Within ML-r2SCAN+D3, amorphous Ge41Ga27Te32 (remark: a learned potential made the glass) is found to have a formation energy of -0.13 eV/atom.
The (11-21) face of hexagonal ScGaAl (space group P-62m, hexagonal) was studied in ML-r2SCAN meta-GGA, where its adsorption energy of NH3 by r2SCAN equals -1.18 eV.
Within ML-r2SCAN meta-GGA, a-Se-P-B-Hf (29 at.% P, 6 at.% B and 4 at.% Hf, balance Se) (remark: a learned potential made the glass) is found to have a density of 3.89 g/cm³.
Within ML-HSE06 + spin-orbit coupling, the GaAs/GaAs0.4375P0.5625 heterojunction, coherently strained to (110)-oriented In0.375Al0.625As (remark: this method failed a lab check) is found to have a hole barrier from the first layer into the second of 0.14 eV.
Within ML-HSEsol, tetragonal CsMg4P3 (space group P4/mmm, tetragonal) (remark: without LO-TO splitting) is found to have a top optical phonon of 381 cm⁻¹.
Within ML-r2SCAN meta-GGA, the (120) face of monoclinic CuO (space group C2/m, monoclinic) is found to have a surface energy of 0.99 J/m².
1L-WSSe (S side down) contacted by Ag(100) was studied in ML-r2SCAN+rVV10 with HSE06 band edges (remark: this method failed a lab check), where its electron barrier equals 0.39 eV.
Within ML-r2SCAN with hybrid band edges, Ti0.9Al0.1O1.95 in contact with 1L-MoS2 (remark: a learned potential made the glass; this method failed a lab check) is found to have an electron barrier of 0.49 eV.